Estimates, from a fitted model

ML-estimated thermal conductivity [W/m·K]
SnAg2CdSe4 | 0.80
Fe2Ti2O7 | 5.8
SrSe3 | 1.16
Cs2NaI3 | 0.56
TbSiSb2 | 14.1
I41/a LiY0.94Bi0.06F4 | 4.16
BeK4F6 | 1.57
Cu0.2Mn0.8O (Fm-3m, no. 225) | 4.90
Hf0.0101Zr0.9969S2 | 7.5
TlMn2Rb2Te5 | 0.66
CuF | 2.26
Pb3CaLi2Rb12O11 | 0.64
CeTlS2 | 1.17
AgYbTe2 | 0.80
P-4c2 Ni2Si3 | 48.0
MgGeS2 | 2.54
Au2SiO5 | 9.2
Tl3PS3 | 0.451
Bi2Se2.7S0.3 | 0.82
Zr5.7Ti0.3O11 | 4.66
SmI4 | 0.57
LiY0.52Lu0.48F4 | 4.18
PrLa2Rb3PCl9 | 0.54
InAlO3 | 13.7